Al4MoWC6 (P1), (010) face by ML-BEEF-vdW, on RPBE's structures → O adsorption energy (BEEF-vdW) -0.8 eV
CaPd (Cm), (001) surface by ML-RPBE → *NH adsorption energy ΔE from RPBE 0.0 eV
ScMnAl4 (I4/mmm), (114) surface by ML-RPBE → O adsorption energy (RPBE) -1.8 eV
Fe5Ir4 (I4/mmm), (101) face by ML-RPBE → H adsorption energy (RPBE) -0.5 eV
Mn3CrTe6 (R-3), (11-26) face by ML-DFT-r2SCAN → meta-GGA (r2SCAN) adsorption energy for *F -0.4 eV
Ti2Ta4V (P-1), (001) face by ML-DFT-r2SCAN → meta-GGA (r2SCAN) adsorption energy for *O -3.2 eV
Ga2SiSe (I-42d), (110) face by an ML model of the study of adsorption in HSE06 (starting from r²SCAN+rVV10's structures) → S adsorption energy (HSE06) -0.5 eV
Hf17Te18 (P4mm), (110) face by ML-RPBE → C adsorption energy (RPBE) 1.6 eV
La2CoIn5 (Cmcm), (001) face by ML-RPBE → *OH adsorption energy ΔE from RPBE -1.2 eV
La5InS8 (I-4), (102) face by an ML model of the study of adsorption in HSE06+D4 (starting from r²SCAN's structures) → energy change on sulfur adsorption using the HSE06 hybrid functional with Grimme's D4 dispersion -1.1 eV
GaCo2Os (P2/c), (11-1) face by ML-RPBE → N adsorption energy (RPBE) -0.5 eV
HoZr2AgSn7 (P4/nmm), (001) face by ML-RPBE → O adsorption energy (RPBE) -0.1 eV